Crystal  Symmetry  Functional  Remark  Predicted band gap [eV]
Al2HfS5  No. 36  ML-HSE06  -  2.44
La3Au2Al7  R-3m  ML-HSE06  -  0.00
Li2WSiN4  No. 121  ML-HSE06  -  3.05
Te2W2O3  No. 12  ML-HSE06  -  0.00
Sc2CdInTe2I5  P-1  ML-HSE06  -  1.47
Y4CuI5  No. 12  ML-HSE06  -  0.00
ScMoO4Cl  C2/m  ML-HSE06  -  4.00
Sr5Tb2Nd3Ga5O20  P21  ML-HSE06  4f levels left out  5.38